Machine-learning estimates, not calculations

compound & symmetry & case & functional & remark & result \\
\hline
4H-SiC & P63mc & interstitial H next to interstitial vanadium (V, which isn't a vacancy) & ML-hybrid DFT (HSE06) & - & binding energy (positive if they attract) (H_i(+1) + vanadium_i(+1) → H_i–vanadium_i(+2)) 1.26 eV \\
monoclinic HfO2 & P21/c & As on O's site next to Sr on Hf's site & estimated hybrid DFT (HSE06) & shallow levels aren't counted & transition level above valence band (-2/-3) 3.18 eV \\
wurtzite AlN & P6$_{3}$mc & As at the Al position neighboring Sc at the Al position & surrogate hybrid DFT (HSE06) & shallow levels aren't counted & transition level above valence band (+1/0) 3.07 eV \\
sapphire (Al$_{2}$O$_{3}$) & - & interstitial Na atom neighboring an interstitial Ni atom & ML-predicted hybrid DFT (HSE06) & shallow levels aren't counted & transition level above valence band (+3/+2) 2.46 eV \\
α-quartz SiO$_{2}$ & - & Fe at the Si position neighboring Ga at the Si position & ML-estimated hybrid DFT (HSE06) & - & binding energy (positive if they attract) (Fe_Si(0) + Ga_Si(0) → Fe_Si–Ga_Si(0)) 1.02 eV \\
diamond cubic Si & Fd$\bar{3}$m & interstitial Cl atom neighboring an interstitial Na atom & surrogate hybrid DFT (HSE06) & - & binding energy (positive if they attract) (Cl_i(0) + Na_i(+1) → Cl_i–Na_i(+1)) 0.31 eV \\
rutile GeO$_{2}$ & P4$_{2}$/mnm & As$_\text{i}$ migration, singly negative & surrogate DFT (r2SCAN) & - & migration barrier 1.11 eV \\
hexagonal La$_{2}$O$_{3}$ & P$\bar{3}$m1 & Cd at the La position neighboring Sr at the La position & surrogate hybrid DFT (HSE06) & shallow levels aren't counted & transition level above valence band (-1/-2) 0.97 eV \\